Approximate values from a learned model for materials that may not exist (not simulated directly).

With ML-r2SCAN, we obtain for amorphous S0.88Se0.07As0.05 (remark: a learned potential made the glass) a dielectric constant κ (static) of 5.03.
With ML-r2SCAN, we obtain for amorphous Se0.4Bi0.34Li0.26 (remark: a learned potential made the glass) a dielectric constant κ (static) of 25.2.